Estimates for ideal, clean interfaces

WSi2(001) on top of cubic C(100) by surrogate r²SCAN+rVV10 (remark: this method failed a lab check: work of separation) → work of separation 3.04 J m⁻²
AgInO2(01-12) on top of BaSnO3(100) by surrogate r²SCAN+rVV10 → work of separation 1.23 J m⁻²
Ba2ZnO3(001) on top of Sr3As4(110) by surrogate r²SCAN+rVV10 → work of separation 1.2 J m⁻²
Im-3m Fe(110) on P4/mmm BaNb7O9(001) by surrogate r²SCAN+rVV10 → work of separation 1.93 J m⁻²
Fm-3m LaTe(100) on Pca21 HfO2(100) by surrogate r²SCAN+rVV10 (remark: this method failed a lab check: work of separation) → work of separation 0.99 J m⁻²
Ti6Ge5(010) on top of YIr2(100) by surrogate r²SCAN+rVV10 → work of separation 3.58 J m⁻²
Cmce P(010) on Cc Cu2GeSe3(010) by surrogate r²SCAN+rVV10 → work of separation 0.24 J m⁻²
HfB12(111) on top of CoPt(101) by surrogate r²SCAN+rVV10 → work of separation 4.95 J m⁻²
SmRh(110) on top of SrF2(110) by surrogate r²SCAN+rVV10 (remark: this method failed a lab check: work of separation) → work of separation 0.91 J m⁻²
Pm-3m ZrRh3(111) on Pnma SnSe(100) by surrogate r²SCAN+rVV10 (remark: this method failed a lab check: work of separation) → work of separation 2.05 J m⁻²
Zr2InN(0001) on top of PtCoO2(0001) by surrogate r²SCAN+rVV10 → work of separation 7.17 J m⁻²
Fm-3m Au(111) on P63/mmc NiSb(10-10) by surrogate r²SCAN+rVV10 → work of separation 1.58 J m⁻²
CuPd(110)/IrSi(011) interface by surrogate r²SCAN+rVV10 (remark: this method has passed no lab check, and failed one on pairs that react) → work of separation 3.27 J m⁻²
Ta3B2(111) on top of SrAgP(10-12) by surrogate r²SCAN+rVV10 (remark: this method failed a lab check: work of separation) → work of separation 2.34 J m⁻²
Sn(100) on top of PtSi(100) by surrogate r²SCAN+rVV10 → work of separation 1.91 J m⁻²
CoAl(110) on top of Li2O(111) by surrogate r²SCAN+rVV10 (remark: this method failed a lab check: work of separation) → work of separation 0.57 J m⁻²